Machine-learning estimates, not calculations

crystal	functional	ideal work of separation (W_sep) [J/m2]
Au(100)/Co2FeSi(100)	ML-estimated r2SCAN+rVV10	3.49